1. InFe8Sc3 (R3m): ML-r²SCAN bare plasma frequency ωpl 2.67 eV
2. Ge2ON2 (Cmc21), substitutional C impurity at the N site (C_N): ML-r²SCAN with HSE06 band edges (remark: further charges may be stable) (0/1−) CTL above the VBM 2.57 eV
3. HfFe2Ge2W2O15 (C2/m), neutral O vacancy defect (Vac_O), O-rich: ML-r²SCAN formation energy 3.70 eV
4. amorphous Al38Si32B30 oxynitride with 36% N: ML-r²SCAN+rVV10 (remark: a learned potential made the glass) elastic modulus 130 GPa
5. CaSnO3/SrSnO3 on PbZrO3(001): an ML model of a dielectric-dependent hybrid+SOC (remark: this method failed a lab check) CBO (SrSnO3 relative to CaSnO3) -0.27 eV
6. stack of two Sc3Te4 monolayers: ML-r²SCAN+rVV10 (remark: this method failed a lab check) interfacial work of separation 0.311 J/m^2
7. Zn (0001) coating on Pb-terminated PbTiO3 (100): ML-r²SCAN+rVV10 with HSE06 band edges ΦBn 1.26 eV
8. F-43m BP(110) on F-43m CdS(110): ML-r²SCAN+rVV10 (remark: this method failed a lab check) separation work 0.96 J/m^2